Crystal  Theory  Remark  Refractive index at 633 nm
Si0.39P0.39Y0.22O2.085 glass  ML-r²SCAN with HSE06's shift  a learned potential made the glass; this method failed a lab check  1.59